Surrogate-model predictions

Pa-3 SrN2O6(110) on Pnma CaSnO3(100)
functional: surrogate r2SCAN+rVV10
ideal work of separation (W_sep): 0.87 J/m^2

NiB(010)/Co₂Si(001) junction
functional: surrogate r2SCAN+rVV10
ideal work of separation (W_sep): 3.41 J/m^2

FeNi₃(110)/Ni₃Si(110) junction
functional: surrogate r2SCAN+rVV10
ideal work of separation (W_sep): 6.05 J/m^2

Yb(111)/GaAsO₄(0001) junction
functional: surrogate r2SCAN+rVV10
remark: this method failed a lab check: work of separation
ideal work of separation (W_sep): 3.51 J/m^2